Rb3LiCe2Se6 in C2/m, monoclinic
functional: ML-r2SCAN+rVV10
atomization energy per atom: 4.13 eV/atom

TeCO4 in P6_222, hexagonal
functional: ML-r2SCAN+rVV10
atomization energy per atom: 4.87 eV/atom